Estimated by a model fitted to DFT

We ran surrogate r²SCAN+rVV10 on cubic ZnS(110) on a CsF(100) substrate and found that its work per unit area to separate the interface into two free surfaces is 0.23 J/m^2. We ran surrogate r²SCAN+rVV10 on a film of Cu3Au(111) on C(0001) (graphite type) (remark: this method failed its lab check) and found that its reversible work per unit area to separate the interface into two free surfaces is 0.41 J/m^2. We ran surrogate r²SCAN+rVV10 on P63/mmc Ti2AlN(0001) on P63/m Si3N4(10-10) (remark: this method failed a lab check: work of separation) and found that its work per unit area to separate the interface into two free surfaces is 4.11 J/m^2. When Hf(10-11) on a BaAg5(10-10) substrate is calculated with surrogate r²SCAN+rVV10, the work per unit area to separate the interface into two free surfaces is 2.62 J/m^2. When Cs2ZrCl6(110) on a Bi2Se3(0001) substrate is calculated with surrogate r²SCAN+rVV10, the work per unit area to separate the interface into two free surfaces is 0.15 J/m^2. We ran surrogate r²SCAN+rVV10 on Rh2P(100) on an YSe(100) substrate and found that its work per unit area to separate the interface into two free surfaces is 2.97 J/m^2. When Fd-3m LaRu2(100) on I41/amd Mo2N(001) is calculated with surrogate r²SCAN+rVV10, the work per unit area to separate the interface into two free surfaces is 3.13 J/m^2. We ran surrogate r²SCAN+rVV10 on Pa-3 PdSb2(111) on P63/mmc Dy(0001) and found that its work per unit area to separate the interface into two free surfaces is 2.99 J/m^2.